These calculated values have been blurred a little, so none is exact.

Going by approximate DFT-HSE06, the transition level below conduction band (0/-1) for Ge on Al's site next to Li on Al's site in wurtzite AlN (P63mc) should be 4.4 eV.
Note on ZnGeAs₂ (101) with an InP (110) overlayer: conduction offset (film less substrate) with approximate r²SCAN+rVV10 with HSE06 band edges is about 0.03 eV.
Within the approximate DFT-HSE06 approximation, the energy relative to the main interface site (in place of As, in the interior of GaAs) for P in place of As at the interface of In0.25Ga0.75As on GaAs(001) (1.56×10¹⁴ per cm²) takes the value 0.0 eV.
The short answer is that the approximate DFT-r2SCAN binding energy (positive if they attract) (Sc_Si(-1) + F_i(-1) → Sc_Si–F_i(-2)) for Sc on Si's site next to interstitial F in 4H-SiC (P63mc) is 0.2 eV.
The approximate DFT-r2SCAN prediction for the binding energy (positive if they attract) (Hf_Zr(0) + N_O(-1) → Hf_Zr–N_O(-1)) of Hf on Zr's site next to N on O's site in monoclinic ZrO2 (P21/c) is 0.13 eV.
Our approximate r²SCAN+rVV10 with HSE06 band edges estimate of the electron barrier from the lower sheet into the upper for a vertical PbBi₂Te₄/HfS₃ heterostructure of monolayers is -0.84 eV.
The approximate DFT-r2SCAN result for the upper bound on the migration barrier (within the (2 0 1) plane) of N migration by the interstitial mechanism in Al2O3 (C2/m, θ-phase, charge -3) is 3.7 eV.
